These calculated values have been blurred a little, so none is exact

Compound; Space group; System; Method; Remark; Result
c-Si; -; Sb replacing a Si atom next to a Te_Si substitution; approximate HSE06; -; transition level for +2/+1 relative to the VBM 0.18 eV
wurtzite AlN; P63mc; substitutional titanium on the aluminum sublattice beside gallium on the aluminum site; approximate HSE06; -; position of the +1/0 level above the VBM 3.93 eV
α-quartz SiO2; -; P on the Si sublattice paired with a vacancy left by a missing Si atom at nearest-neighbour distance; approximate HSE06; "P_Si–v_Si(-1) has rearranged away from the named sites; the host may rearrange around P_Si–v_Si(-1); P_Si–v_Si(-3) may not be converged"; -1/-3 level relative to the VBM 5.06 eV
tungstenite (WS2); P63/mmc; Cl on S's site next to a vacancy of W; approximate HSE06; -; transition level above valence band (-1/-2) 0.45 eV
rutile (TiO2); -; empty O lattice site as a nearest neighbour of Mg occupying one Ti site; approximate HSE06; sensitive to the host's soft mode; energy of the 0/-1 transition above the valence band top 3.2 eV
monoclinic ZrO2; -; one La atom in place of a host Zr atom in the first coordination shell of Ta on the Zr sublattice; approximate HSE06; the host may rearrange around La_Zr–Ta_Zr(+2); (+2/+1) level measured from the valence band maximum 0.76 eV
4H-SiC; -; Cl atom occupying a C site; approximate HSE06; -; transition level above valence band (+2/+1) 2.65 eV
sapphire (Al2O3); -; 1NN complex of Ti at a site normally held by Al with Ge at a site normally held by Al; approximate HSE06; -; -1/-2 level relative to the VBM 7.18 eV
fluorite CaF2; -; nearest-neighbor pair of a Na atom occupying a Ca site and La on the Ca site; approximate HSE06; -; +1/0 level, VBM-referenced 0.43 eV
crystalline InGaZnO4, with Ga and Zn ordered in rows; -; complex of substitutional Si on the Ga sublattice and interstitial O; approximate HSE06; -; +1/-1 level, VBM-referenced 2.49 eV
zircon-type HfSiO4; -; vacancy on the Hf site next to a H atom at an interstitial site; approximate HSE06; "the host may rearrange around v_Hf–H_i(+2); the host may rearrange around v_Hf–H_i(+1)"; E(+2/+1) − E_VBM 0.64 eV
monoclinic HfO2; -; N_O-V_O complex; approximate HSE06; the host may rearrange around N_O–v_O(+5); position of the +5/+4 level above the VBM 1.6 eV
bulk hexagonal BN; -; B at a N site; approximate HSE06; -; transition level for -1/-2 relative to the VBM 4.4 eV
bixbyite Y2O3; -; complex of the O vacancy and a vacant O site; approximate HSE06; -; E(0/-1) − E_VBM 5.19 eV
3C-GaP; -; O at a P site next to the P vacancy; approximate HSE06; "O_P–v_P(-1) can rearrange into a lower defect; the host may rearrange around O_P–v_P(-1); O_P–v_P(-2) can rearrange into a lower defect; O_P–v_P can rearrange into a lower defect"; ε(-1/-2) above the valence band maximum 2.63 eV
cubic diamond (C); -; Sn_C-H_i pair; approximate HSE06; -; thermodynamic +1/0 level above the valence band 2.46 eV